Estimates, from a fitted model

For each compound: ML-estimated band gap [eV]; ML-estimated Young's modulus [GPa]; ML-estimated characteristic Debye temperature [K]; ML-estimated bulk modulus [GPa]; ML-estimated formation enthalpy [eV/atom]
Rb$_2$HgSe$_2$(H$_2$O)$_2$ = 2.33, 22, 159, 18, -0.90
CsSi$_5$NO$_{12}$ = 4.69, 80, 454, 55, -2.63
Fe0.3Mn0.7Si2 = 0.59, 300, 704, 160, -0.29
B$_{0.67}$C$_{0.9}$N$_{0.1}$ = 1.62, 300, 1013, 170, -0.13
Mn$_{0.79}$Zn$_{0.21}$SiN$_2$ = 3.75, 230, 681, 190, -1.02
RbY0.04La0.96S2 = 3.80, 59, 248, 40, -2.15
Zr$_3$ZnBr$_2$N$_4$ = 2.65, 110, 332, 80, -1.61
In0.38Ga0.62N = 2.09, 220, 508, 160, -0.45
RbZrCuS$_{0.6}$Se$_{2.4}$ = 1.02, 56, 208, 40, -1.31
Li$_3$CeO$_2$ = 1.48, 100, 448, 64, -2.10
CrOI = 1.71, 57, 240, 30, -1.49
Ni3Gd2(PS4)4 = 1.97, 54, 269, 39, -0.80
Mn$_{0.15}$Cd$_{0.85}$Se = 2.01, 41, 178, 52, -0.72
Cu$_{1.08}$Ag$_{0.84}$O$_{0.78}$I$_{0.3}$ (#224) = 1.76, 29, 151, 71, -0.38
Si$_{15}$K$_8$N$_{25}$ = 5.25, 260, 797, 160, -1.19
ordered Al$_{0.2}$In$_{0.8}$N = 1.63, 170, 438, 140, -0.38
N$_2$H$_8$SeCl$_6$ = 3.25, 13, 215, 12, -0.41
Rb$_{0.1}$Cs$_{0.9}$Pb$_2$Br$_5$ = 3.60, 19, 112, 13, -1.26
La$_2$Ga$_{0.3036}$In$_{0.0264}$SbS$_5$ = 1.86, 64, 258, 52, -1.66
Na$_2$Zr$_{0.2}$Hf$_{0.8}$O$_3$ = 5.41, 140, 457, 90, -2.90
Sr$_{2.94}$Ca$_{0.06}$F$_3$BiS$_3$ = 1.81, 77, 282, 56, -2.65
BaSnS3 = 1.69, 68, 269, 53, -1.36
MgHg2ZnSe4 = 1.27, 47, 185, 51, -0.67
Na$_{1.25}$K$_{3.75}$SnP$_3$ = 1.33, 31, 242, 23, -0.54
CsCuHfS$_3$ = 1.62, 62, 221, 42, -1.47
K$_2$Sb$_2$Cl$_6$ = 2.96, 18, 168, 16, -1.42
K3PdTeS9 (Cmce) = 1.83, 25, 203, 18, -0.63
Zn$_2$Ga$_{0.9}$Fe$_{0.1}$O$_4$ = 3.21, 130, 442, 150, -1.94
KLu(GeO$_3$)$_2$ = 5.02, 110, 392, 79, -2.54
Bi12Sn0.04Ti0.96O20 = 3.14, 78, 242, 65, -1.44
Y$_3$OPS$_{0.8}$Se$_{1.2}$ = 2.02, 110, 323, 79, -2.55
K2Zn0.2Hg2.8Ge2Se8 = 2.07, 29, 150, 22, -0.58